Estimates, from a fitted model

# ML-estimated bulk modulus [GPa]
MgN$_{2}$ | 86
FeBrO | 32.6
Ti$_{2}$AlSb | 103
GaH | 23.9
Cs$_{2}$SBr$_{6}$ | 13.5
Zn$_{2}$PH$_{9}$Au | 19.3
Ca(ClO3)2 | 24.6
YOs$_{4}$As$_{12}$ | 146